# Surrogate-model predictions for known or invented materials

[ML-r2SCAN+rVV10 shifted to the HSE06 gap] ZnTl2Se3S in P1: ideal PCE at 0.5 μm absorber thickness (direct transitions only) = 32 %
[ML-r2SCAN] BaAu3Ga2 in P42/mnm: imaginary part of the interband dielectric function at 1.25 eV = 29
[ML-r2SCAN] orthorhombic AlBi₆Ti₅ in Cmmm: magnetic moment = 0.00 μB/atom
[ML-r2SCAN] tetragonal Ge₄La₂MgPd₃ in P4̄m2: longitudinal wave velocity = 4.6 km/s
[ML-r2SCAN+U] triclinic CoCu₂O₆Pd in P1̄: estimated V(∂Eg^dir/∂V) = 0.3 eV
[ML-r2SCAN] tetragonal Rh₂V₃ in P4/mmm: spectral extent of optical hyperbolicity = 0.00 eV
[ML-r2SCAN] monoclinic NNbO₃Ti in P2₁: hole polaron binding energy = 172 meV
[ML-r2SCAN+rVV10] triclinic H₈MnO₈Si₉ in P1̄: Curie–Weiss temperature = -19 K
[ML-r2SCAN] tetragonal Al₄Zr₉ in I4/m: absorption cross section per unit volume of a small sphere in water from 700 to 1350 nm = 4.8 μm²/μm³
[ML-r2SCAN+rVV10] orthorhombic AgBaSe₃Y in Cmcm: mh* along c = 0.9 mₑ
[ML-r2SCAN] monoclinic Nb₆RhTi₂ in C2/m: stiffness coefficient c66 = 42 GPa
[ML-r2SCAN] monoclinic Ge₃Ni₃Pt₃Rh₃Zr in Cm: universal anisotropy index A^U = 0.5
[ML-r2SCAN] orthorhombic Co₃Cu₃GaMg₂ in Pca2₁: minimum plasma energy ħω_p = 3.3 eV
[ML-HSE06 with spin–orbit coupling] MgSe₁₋ₓTeₓ (x = 0.3125)/In₀.₄₃₇₅Al₀.₄₃₇₅Ga₀.₁₂₅As₀.₃₇₅P₀.₁₂₅Sb₀.₅ heterojunction grown on GaSb(001): estimated energy gap of the first layer = 2.8 eV
[ML-r2SCAN] La3Ge2Al4 in C2/m: reflectance at a wavelength of 450 nm = 45 %
[ML-r2SCAN] Y2CuGa5 in Cmcm: reflectance at a wavelength of 650 nm = 59 %